Crystal, Symmetry, Case, Theory, Result
magnesium titanium nitride MgTiN2, I41/amd, -, ML-r2SCAN meta-GGA, Young's modulus 416 GPa
strontium nickel hydride SrNiH3, Pm-3m, -, ML-r2SCAN meta-GGA, reflectivity at the bottom of the spectral dip 5.6 %
scandium rhodium oxide Sc3RhO6, R-3, C_i, "ML-r²SCAN, against HSE06's band edges", "ionization energy of the deepest defect level, measured from the nearer band edge 1.82 eV"
lead zirconium oxide Pb4ZrO6, Cc, -, ML-r2SCAN meta-GGA, magnitude of the hydrostatic piezoelectric coefficient dh 10.20 pC/N
CuGeRuO5, C2, -, ML-HSE06 hybrid DFT, predicted energy gap including spin-orbit interaction 1.51 eV
FeCuLa2O4, P-6m2, at 300 K, ML-r2SCAN meta-GGA, off-diagonal contribution to lattice thermal conductivity in percent 3.8
PbRe4O12, Im-3m, -, ML-r2SCAN meta-GGA, reflectivity at the bottom of the spectral dip 5.3 %
bismuth iron gallium telluride Bi2FeGaTe6, P1, -, ML-r²SCAN+U, maximum local magnetic moment 3.58 μ_B